Estimates from a network trained on simulations for materials that may not exist.

When a-Al0.58La0.2Zr0.17Si0.05Ox is calculated with ML-r²SCAN with HSE06's shift (remark: a learned potential made the glass; this method failed a lab check), the estimated optical gap E_opt from Tauc extrapolation is 5.76 eV.

When amorphous Pb44S25Se31 is calculated with ML-r²SCAN with HSE06's shift (remark: a learned potential made the glass; this method failed a lab check), the estimated optical gap E_opt from Tauc extrapolation is 1.34 eV.

When amorphous Hf93Ta4Si3 oxide is calculated with ML-r²SCAN with HSE06's shift (remark: a learned potential made the glass; this method failed a lab check), the estimated optical gap E_opt from Tauc extrapolation is 5.31 eV.

When amorphous Sc58Si42 oxynitride with 13% N is calculated with ML-r²SCAN with HSE06's shift (remark: a learned potential made the glass; this method failed a lab check), the estimated optical gap E_opt from Tauc extrapolation is 4.87 eV.

We ran ML-r²SCAN with HSE06's shift on amorphous Ta56Bi28Al12Nb4 oxide (remark: a learned potential made the glass; this method failed a lab check) and found that its estimated optical gap E_opt from Tauc extrapolation is 4.28 eV.

We ran ML-r²SCAN with HSE06's shift on a-As–Sb–Se (26 at.% As, 26 at.% Sb and 48 at.% Se) (remark: a learned potential made the glass; this method failed a lab check) and found that its estimated optical gap E_opt from Tauc extrapolation is 1.17 eV.

When a-TiPOx (Ti:P = 87:13) is calculated with ML-r²SCAN with HSE06's shift (remark: a learned potential made the glass; this method failed a lab check), the estimated optical gap E_opt from Tauc extrapolation is 4.05 eV.

When amorphous Al78Si22 oxynitride with 50% N is calculated with ML-r²SCAN with HSE06's shift (remark: a learned potential made the glass; this method failed a lab check), the estimated optical gap E_opt from Tauc extrapolation is 4.59 eV.

When amorphous Hf44Cu29La27 oxide is calculated with ML-r²SCAN with HSE06's shift (remark: a learned potential made the glass; this method failed a lab check), the estimated optical gap E_opt from Tauc extrapolation is 4.24 eV.

When a-Sr–Te–Se (31 at.% Sr, 13 at.% Te and 56 at.% Se) is calculated with ML-r²SCAN with HSE06's shift (remark: a learned potential made the glass; this method failed a lab check), the estimated optical gap E_opt from Tauc extrapolation is 1.70 eV.

We ran ML-r²SCAN with HSE06's shift on amorphous Sb42Si19Ge4Te35 (remark: a learned potential made the glass; this method failed a lab check) and found that its estimated optical gap E_opt from Tauc extrapolation is 0.50 eV.

We ran ML-r²SCAN with HSE06's shift on a-La0.42Zn0.32Sn0.26Ox (remark: a learned potential made the glass; this method failed a lab check) and found that its estimated optical gap E_opt from Tauc extrapolation is 3.50 eV.